Approximate values: calculated results with some random noise added.

Approximate HSE06 hybrid DFT puts the impurity segregation energy (interface minus bulk Al0.5Ga0.5As) for Cu_i at the Al0.5Ga0.5As/GaAs(001) heterointerface (1.56 x 10^14 cm^-2) at about 0.02 eV.
The transition level ε(0/+1) measured from the VBM that approximate HSE06 hybrid DFT assigns to a C dopant on an O site adjacent to a Ca dopant on a Hf site (C_O–Ca_Hf) in baddeleyite-type hafnium oxide (remark: the host may rearrange around C_O–Ca_Hf(+1)) is about 2.8 eV.
For a Ge dopant on a Si site adjacent to a P dopant on a Si site (Ge_Si–P_Si) in β-silicon nitride, approximate HSE06 hybrid DFT gives the metastable transition level ε(-2/-1) measured down from the CBM as about 0.46 eV.
Going by approximate r2SCAN+rVV10 with HSE06 band edges, the barrier height for electrons going from GaS to GeI2 for a GeI2/GaS van der Waals heterostructure should be -0.16 eV.
Evaluating the E_bind for Ge_C^0 + C_i^-2 ⇌ (Ge_C-C_i)^-2 (positive = bound) for Ge at a substitutional site adjacent to a C interstitial (Ge_C–C_i) in cubic C (carbon) (Fd-3m, #227) (remark: Ge_C–C_i(-2) may not be converged) with approximate r2SCAN meta-GGA gives about 2.48 eV.
System: HfS2 on BiTeI; functional: approximate r2SCAN+rVV10 with HSE06 band edges; barrier height for electrons going from BiTeI to HfS2: about 0.37 eV.
Note that the approximate r2SCAN meta-GGA ΔE relative to the closest pair (lowest found, q = -2, d = 5.68 Å) for B on Ge's site next to B on Ge's site in diamond-cubic Ge (Fd-3m) is -0.7 eV.
Result for P on Te's site next to interstitial H in ZnTe (F-43m), approximate HSE06 hybrid DFT level, E_bind for neutral pair from neutral constituents (positive = bound): 2.53 eV.
The E_bind for neutral pair from neutral constituents (positive = bound) that approximate HSE06 hybrid DFT assigns to an Al dopant on a Zn site adjacent to the Ga vacancy (Al_Zn–V_Ga) in monoclinic InGaZnO4 (IGZO) (P2/m, #10, modeled as an ordered alloy) (remark: Al_Zn–v_Ga can rearrange into a lower defect; the host may rearrange around v_Ga(0); v_Ga can rearrange into a lower defect) is about 1.86 eV.
Within the approximate HSE06 hybrid DFT approximation, the transition level ε(-1/0) measured from the VBM for a Li dopant on a Ga site adjacent to an O dopant on a N site (Li_Ga–O_N) in GaN (gallium nitride) takes the value about 0.23 eV.
Q: What is the approximate r2SCAN meta-GGA E_seg (from bulk Ge) for O in an interfacial interstitial site of the Ge-on-Si(110) heterostructure (1.59 x 10^14 cm^-2)? A: -1.57 eV.
